Surrogate-model predictions

surrogate r2SCAN+rVV10 run on FeAl₆ (100)/RbCaF₃ (110) interface (remark: this method failed a lab check: work of separation) finished: work of separation per unit area = 1 J/m^2
surrogate r2SCAN+rVV10 run on Nb₃B₂ (111)/Cr₃C₂ (001) interface finished: work of separation per unit area = 5.05 J/m^2